Estimates, from a fitted model

# ML-estimated modulus of rigidity [GPa]; ML-estimated characteristic Debye temperature [K]
BaSm$_{2}$Al$_{2}$O$_{7}$ | 99 530
La$_{2}$BaPbO$_{6}$ | 45.2 310
Se$_{0.71}$S$_{0.29}$ | 9.0 150
Si$_{0.29}$Ge$_{0.71}$O$_{2}$ | 37.0 430
TbGa$_{4}$ClO$_{8}$ | 52 420
Dy2Mn3As4 | 39.0 280
ZnCo2Se4 | 38.3 300
Zn$_{17}$Al$_{12}$ | 37.1 370
zirconium monogermanide | 75 420
ScCr$_{2}$C | 86 550
Ca$_{2}$TmCdSb$_{3}$ | 27.5 230
Mg2Si0.79Ge0.2Sb0.0097P0.0003 (Fm-3m) | 47.1 540
Nb$_{3}$In$_{1.1}$N$_{0.72}$C$_{1.08}$ | 103 410
BNbV | 169 650
N$_{0.9975}$B$_{0.0025}$ | 1.19 81
Mg$_{0.94}$Mn$_{0.06}$O$_{2}$H$_{2}$ | 36.3 570
AlTaO | 117 440
AlBSi | 79 700
Mg$_{3}$Al$_{2}$Ge$_{3}$O$_{12}$ | 85 660
Be2SiSe4 | 33.6 330
CrVCu | 70 410
AuIO | 12.7 140
GaCu$_{2}$Si | 48.9 320
Ti$_{7}$As$_{4}$ | 71 380